Machine-learning estimates, not calculations

Compound  Method  Remark  Work of separation W_sep [J/m2]
Cu3AsS4(110) with a Mo(100) overlayer  surrogate r2SCAN+rVV10  this method failed a lab check: work of separation  3.6
I-4 Ti3Ge(110) on R-3 ZnSnF6(01-12)  surrogate r2SCAN+rVV10  this method failed a lab check: work of separation  2.3
Pm-3m HfRu(110) on Fm-3m Ba2MgWO6(110)  surrogate r2SCAN+rVV10  this method failed a lab check: work of separation  2
Mg2GeO4(111) with a Mg3Sb2(0001) overlayer  surrogate r2SCAN+rVV10  -  1.9
cubic CdSe(110) with a SrSe(100) overlayer  surrogate r2SCAN+rVV10  -  0.4
CuAu3(111) with a SrPd2(111) overlayer  surrogate r2SCAN+rVV10  -  2.2
LaCd(100) with a Na(100) overlayer  surrogate r2SCAN+rVV10  -  0.8
Ti3Al(10-10) with a hexagonal Co(10-10) overlayer  surrogate r2SCAN+rVV10  -  4.7
Bi2Al4O9(100) with a GdScO3(001) overlayer  surrogate r2SCAN+rVV10  -  0.9
CaZn2P2(0001) with a NbSi2(0001) overlayer  surrogate r2SCAN+rVV10  this method failed a lab check: work of separation  1.7
ScGe(010) with a Nb3Sn(110) overlayer  surrogate r2SCAN+rVV10  -  3.1
NbTe2(10-1) with a Bi2Ir2O7(100) overlayer  surrogate r2SCAN+rVV10  -  0.6
K2Pt(111) with a B6O(0001) overlayer  surrogate r2SCAN+rVV10  -  2.8
InPO4(001) with a HfSi(110) overlayer  surrogate r2SCAN+rVV10  this method failed a lab check: work of separation  2.2
HfB2(11-20) with a NiAs(10-11) overlayer  surrogate r2SCAN+rVV10  -  3.2
P213 CoSi(100) on Pm-3n V3Sb(100)  surrogate r2SCAN+rVV10  -  3.7
LaCuO3(01-12) with a Ta(110) overlayer  surrogate r2SCAN+rVV10  -  7.7
B(01-12) with a Sr4As2O(001) overlayer  surrogate r2SCAN+rVV10  -  2
LaTe(100) with a NdZn(100) overlayer  surrogate r2SCAN+rVV10  -  1.3
Pt(111) with a HfW2(100) overlayer  surrogate r2SCAN+rVV10  -  6.4
Fd-3m LuIr2(111) on P42/mnm IrO2(101)  surrogate r2SCAN+rVV10  -  4.6
TiSi2(111) (Fddd) with a SrMg(100) overlayer  surrogate r2SCAN+rVV10  -  1.9
TiB(001) with a V2C(111) overlayer  surrogate r2SCAN+rVV10  -  5.4
BAs(110) with a NbAu2(11-20) overlayer  surrogate r2SCAN+rVV10  this method failed a lab check: work of separation  2.4
Mo(100) with a LuS(100) overlayer  surrogate r2SCAN+rVV10  -  2.4
MgAg(100) with a PdGe(111) overlayer  surrogate r2SCAN+rVV10  -  2.3
TiSe2(0001) with a Nb3Te(111) overlayer  surrogate r2SCAN+rVV10  -  2
Fm-3m Pd(100) on R-3m Y2C(0001)  surrogate r2SCAN+rVV10  -  4.2
GaPO4(10-10) with a Ru(0001) overlayer  surrogate r2SCAN+rVV10  this method failed a lab check: work of separation  1.2
Ti(0001)/ZrO2(110) (polar orthorhombic hafnia structure)  surrogate r2SCAN+rVV10  this method failed a lab check: a work of adhesion's change between two substrates  2.7
Lu(10-10) with a WB2(0001) overlayer  surrogate r2SCAN+rVV10  -  4.1
SiC2N4(100) with a Tl2PtCl6(100) overlayer  surrogate r2SCAN+rVV10  -  0.8